# Estimates from a network trained on simulations for materials that may not exist (not simulated directly)

## C$_2$H$_6$ZnO$_6$ in Pbca, no. 61
ML-r2SCAN+rVV10 shifted to the HSE06 gap results
refractive index at 589 nm (along c): 1.56

## TaNa$_2$PN$_4$ in I$\bar{4}$, no. 82
ML-r2SCAN shifted to the HSE06 gap results
refractive index at 589 nm (along c): 2.16